Estimates, from a fitted model

compound | ML-estimated band gap [electron volts]
C1 Ga2 S1: 2.57
Sr2InO3I: 3.25
Ti4GaS8: 0.38
Al9 As5 Dy2 Te9: 1.43
Sb0.5Nb1.5S2O9: 3.23
Dy2NiMnS6: 0.79
Ba2 Ca1 Se3: 3.47
Al4 Ba1 O8 Sr1: 6.43
Br9 C2 Sc5: 1.56
FeRhO3: 1.35
Sm0.15Y1.85SO2: 4.58
NdV(MoO4)2: 1.22
RhAs0.5Sb0.5Se4: 0.95
K5Si2Bi3O11: 3.52
Cd6 In4 Mg1 Te13: 1.41
Ag1 Cs2 F6 In1 (Fm-3m): 4.63